Estimated by a model fitted to DFT

B2 VTc (110) on top of foordite SnNb2O6 (11-1)
functional: ML-r2SCAN+rVV10
remark: this method failed a lab check: work of separation
work of separation: 1.69 J/m²

Co2Si-structured Ni2Si (101) with a Cu (001) overlayer
functional: ML-r2SCAN+rVV10
remark: this method has passed no lab check, and failed one on pairs that react
work of separation: 3.42 J/m²

Pnma Pt3Ge2(001) on R-3m KLaO2(0001)
functional: ML-r2SCAN+rVV10
remark: this method failed a lab check: work of separation
work of separation: 0.61 J/m²

P4/mmm TiAlN2(001) [rock salt (100)] on I-42d AgGaS2(101)
functional: ML-r2SCAN+rVV10
remark: this method failed a lab check: work of separation
work of separation: 1.56 J/m²

SiC (110) (zinc blende type) with a K (110) overlayer
functional: ML-r2SCAN+rVV10
remark: this method failed its lab check
work of separation: 1.03 J/m²

rhombohedral PdCoO2 (01-12) on top of cubic HoTl (110)
functional: ML-r2SCAN+rVV10
work of separation: 3.02 J/m²

P-3m1 Ti2O(0001) on Fm-3m Cu(110)
functional: ML-r2SCAN+rVV10
work of separation: 4.1 J/m²

Pm-3n V3Ge(110) on Pm-3m HfRu(110)
functional: ML-r2SCAN+rVV10
work of separation: 4.61 J/m²

monoclinic TaAs2 (20-1) on top of cubic Ge (111)
functional: ML-r2SCAN+rVV10
remark: this method failed a lab check: work of separation
work of separation: 1.73 J/m²

hexagonal Ti2AlC (0001) on top of tetragonal NbP (101)
functional: ML-r2SCAN+rVV10
work of separation: 4.89 J/m²

Fm-3m HfO2(111) on C2/c LaNbO4(110)
functional: ML-r2SCAN+rVV10
work of separation: 1.28 J/m²

ζ-Fe2N-structured W2C (101) with a Ni (111) overlayer
functional: ML-r2SCAN+rVV10
remark: this method has passed no lab check, and failed one on pairs that react
work of separation: 4.28 J/m²

cubic BaS (100) on top of hexagonal SrAgP (10-12)
functional: ML-r2SCAN+rVV10
work of separation: 0.76 J/m²

tetragonal CuAu (001) on top of orthorhombic Pd7Se4 (010)
functional: ML-r2SCAN+rVV10
work of separation: 3.01 J/m²

monoclinic Cu2SnS3 (010) on top of orthorhombic Au2O3 (110)
functional: ML-r2SCAN+rVV10
work of separation: 2.13 J/m²

CrB-structured VB (101) with a Na (110) overlayer
functional: ML-r2SCAN+rVV10
remark: this method has passed no lab check, and failed one on pairs that react
work of separation: 1.37 J/m²

P6/mmm LaZn5(0001) on Fd-3m LaNi2(111)
functional: ML-r2SCAN+rVV10
work of separation: 3.07 J/m²

antifluorite K2S (110) on top of α-Cr2O3 (01-12)
functional: ML-r2SCAN+rVV10
work of separation: 0.89 J/m²

trigonal HfSe2 (0001) on top of rhombohedral Ba2PCl (10-14)
functional: ML-r2SCAN+rVV10
work of separation: 0.51 J/m²

RuAl(110) on HfSi2(101) (C49 structure)
functional: ML-r2SCAN+rVV10
remark: this method has passed no lab check, and failed one on pairs that react
work of separation: 3.61 J/m²

fcc Co (100) on top of tetragonal TaAs (001)
functional: ML-r2SCAN+rVV10
work of separation: 5.25 J/m²

I4/mmm La2BiO2(103) on P63/mmc Nd(0001)
functional: ML-r2SCAN+rVV10
work of separation: 1.58 J/m²

B-ended aluminium diboride-structured YB2 (0001) with a Ba (110) overlayer
functional: ML-r2SCAN+rVV10
remark: this method has passed no lab check, and failed one on pairs that react
work of separation: 3.22 J/m²

P42/n Nb3Si(100) on P-6m2 TaN(10-10)
functional: ML-r2SCAN+rVV10
work of separation: 2.65 J/m²

α-BaCu2S2 (100) on top of tetragonal LaOCl (001)
functional: ML-r2SCAN+rVV10
work of separation: 0.49 J/m²

trigonal Sc2C (01-11) on top of tetragonal Ta2Ni (110)
functional: ML-r2SCAN+rVV10
work of separation: 3.5 J/m²

Pca21 PtGeSe(010) on Fm-3m MgSe(100)
functional: ML-r2SCAN+rVV10
work of separation: 0.35 J/m²

fcc Ag (110) on top of orthorhombic CsPbBr3 (010)
functional: ML-r2SCAN+rVV10
remark: this method failed a lab check: work of separation
work of separation: 0.71 J/m²

Si3N4 (10−10) (α-silicon nitride type) with an Al (001) overlayer
functional: ML-r2SCAN+rVV10
remark: this method failed its lab check
work of separation: 2.71 J/m²

rhombohedral Cs2O (0001) on top of tetragonal HfO2 (001)
functional: ML-r2SCAN+rVV10
work of separation: 0.45 J/m²

tetragonal ZnGa2Se4 (100) on top of tetragonal ZnGa2S4 (100)
functional: ML-r2SCAN+rVV10
work of separation: 1.49 J/m²

Im-3m Li(100) on R-3m BaGeF6(01-12)
functional: ML-r2SCAN+rVV10
remark: this method failed a lab check: work of separation
work of separation: 1.13 J/m²